Surrogate-model predictions

Task: estimate the ML-r2SCAN+rVV10 result for a film of Hf$_{3}$Te$_{2}$(001) on NdCd(100).
Answer: work of separation per unit area 1.8 J/m²

Q: What does ML-r2SCAN+rVV10 give for a film of NbIr$_{3}$(111) on Sr(0001)?
A: The work of separation per unit area is 2.6 J/m².

Q: What does ML-r2SCAN+rVV10 give for Fd-3m LaNi2(100) on P63/mmc Cd(0001)?
A: The work of separation per unit area is 1.9 J/m².

Q: What does ML-r2SCAN+rVV10 give for Pnma IrSi(010) on P6422 TaSi2(0001)?
A: The work of separation per unit area is 3.8 J/m².

Q: What does ML-r2SCAN+rVV10 give for a film of Zn(10-10) on ZrGe$_{2}$(010)?
A: The work of separation per unit area is 1.9 J/m².

Task: estimate the ML-r2SCAN+rVV10 result for the TaN(110) (rock salt type)/TiAl(101) interface (remark: this method has passed no lab check, and failed one on pairs that react).
Answer: interface separation energy 3.8 J/m²

Q: What does ML-r2SCAN+rVV10 give for a film of Pd$_{2}$Si(0001) on ZrS$_{2}$(0001) (remark: this method failed a lab check: work of separation)?
A: The work of separation per unit area is 1.1 J/m².

Task: estimate the ML-r2SCAN+rVV10 result for a film of Co$_{2}$FeAl(100) on Ca$_{2}$Ge(001) (remark: this method failed a lab check: work of separation).
Answer: work of separation per unit area 2.4 J/m²

Task: estimate the ML-r2SCAN+rVV10 result for a film of Li$_{3}$Sb(100) on PbO(100).
Answer: work of separation per unit area 0.5 J/m²

Q: What does ML-r2SCAN+rVV10 give for the TaN-terminated TaN(10−11) (tungsten carbide type)/Ni(111) interface (remark: this method has passed no lab check, and failed one on pairs that react)?
A: The interface separation energy is 3.9 J/m².

Task: estimate the ML-r2SCAN+rVV10 result for a film of Ag(111) on KPrO$_{2}$(0001) (remark: this method failed a lab check: work of separation).
Answer: work of separation per unit area 0.4 J/m²

Task: estimate the ML-r2SCAN+rVV10 result for a film of YPt$_{3}$(100) on ScS(100).
Answer: work of separation per unit area 2.9 J/m²

Q: What does ML-r2SCAN+rVV10 give for a film of PtTe$_{2}$(0001) on V$_{3}$Sn(111)?
A: The work of separation per unit area is 2.4 J/m².

Task: estimate the ML-r2SCAN+rVV10 result for the Ti-terminated Mn5Si3-structured Ti$_{5}$Si$_{3}$(10−11)/Cr(110) interface (remark: this method has passed no lab check, and failed one on pairs that react).
Answer: interface separation energy 3.6 J/m²

Q: What does ML-r2SCAN+rVV10 give for a film of TiSi$_{2}$(010) (Fddd) on InP(111)B (remark: this method failed a lab check: work of separation)?
A: The work of separation per unit area is 1.8 J/m².

Q: What does ML-r2SCAN+rVV10 give for a film of PtSi(011) on Sr$_{2}$B$_{2}$O$_{5}$(101) (remark: this method failed a lab check: work of separation)?
A: The work of separation per unit area is 1.2 J/m².